Within ML-r²SCAN+U, Ag2CrReO6 (P21/c) is found to have an estimated band gap E$_{g}$ of 0.66 eV.
Within ML-r²SCAN+rVV10, monolayer ZrNCl on ZrTe2 is found to have a work of separation without relaxation of 0.21 J m⁻².
tetragonal La$_{2}$BaS$_{4}$ (I$\bar{4}$2d) was studied in ML-r²SCAN+rVV10, where its shear modulus of elasticity equals 35.6 GPa.
BiOCl monolayer in contact with Ir(111) was studied in ML-r²SCAN+rVV10, where its work of separation without relaxation equals 0.43 J m⁻².
Within ML-r2SCAN meta-GGA, monoclinic Ca$_{2}$Sb$_{2}$O$_{2}$Te$_{3}$ (C2/m) (remark: without LO-TO splitting) is found to have a highest phonon wavenumber at q = 0 (without LO–TO splitting) of 544 1/cm.
orthorhombic GeIr$_{2}$O$_{5}$ (Cmcm) was studied in ML-r2SCAN meta-GGA, where its E$_{f}$ equals -0.94 eV/atom.
Within ML-r²SCAN on a learned potential's paths, Ni$_{\mathrm{i}}$ migration in cubic Ni$_{6}$V$_{2}$Zr$_{6}$B$_{5}$C$_{2}$ (Fd$\bar{3}$m) (path: the easiest) is found to have a migration barrier of 0.90 eV.
Within ML-r2SCAN meta-GGA, the tetragonal GaZr$_{2}$Si$_{2}$ (201) surface (P4/mbm) is found to have a workfunction of 4.19 eV.
Within ML-r2SCAN meta-GGA, ZrGe2O6 (Pnnm) is found to have an ε$_{inf}$ of 4.43.
Within ML-HSE06 hybrid DFT, beryllium on the aluminum site in cubic AlIrTiMg (F$\bar{4}$3m) (remark: further charges may be stable) is found to have an acceptor ionization energy (1-/0) of 0.00 eV.
melt-quenched amorphous Si$_{22.3}$Sr$_{10.9}$Al$_{4.5}$O$_{62.3}$ was studied in ML-r²SCAN with HSE06's shift (remark: a learned potential made the glass; this method failed a lab check), where its estimated Tauc-plot optical bandgap equals 6.32 eV.
Carbon on the nitrogen site in cubic Zr$_{3}$N$_{4}$ (I$\bar{4}$3d) was studied in ML-r²SCAN with HSE06 band edges (remark: further charges may be stable), where its E(0/1+) - E$_{VBM}$ equals 0.33 eV.
Yttrium on the lithium site in monoclinic Li$_{4}$RbKSe$_{3}$ (P2$_{1}$/c) was studied in ML-r²SCAN with HSE06 band edges (remark: further charges may be stable), where its E(0/1+) - E$_{VBM}$ equals 3.20 eV.
Within ML-r²SCAN with hybrid band edges, a film of P$_{0.5}$Mg$_{0.5}$O$_{1.5}$N$_{0.17}$ on 4H-SiC (remark: a learned potential made the glass; this method failed a lab check) is found to have a conduction-band offset ΔE$_{c}$ (P$_{0.5}$Mg$_{0.5}$O$_{1.5}$N$_{0.17}$ relative to 4H-SiC) of 2.72 eV.
amorphous iron-tantalum-nickel-tungsten (42 at.% Fe, 26 at.% Ta, 22 at.% Ni and 10 at.% W) was studied in ML-r2SCAN meta-GGA (remark: a learned potential made the glass), where its dens. equals 12.57 g/cm³.
Within ML-r²SCAN+rVV10, melt-quenched amorphous zirconium-tellurium-sulfur (19 at.% Zr, 58 at.% Te and 23 at.% S) (remark: a learned potential made the glass) is found to have an E$_{form}$ of -0.44 eV/atom.